Machine-learning estimates, not calculations

Compound  Theory  Interface separation energy [J m-2]
TiAl3-type NbGa3(112) grown on CsCl-type TiRe(110)  estimated r2SCAN+rVV10  4.51
cubic NaF(100) grown on rhombohedral Ga3PO7(11-20)  estimated r2SCAN+rVV10  1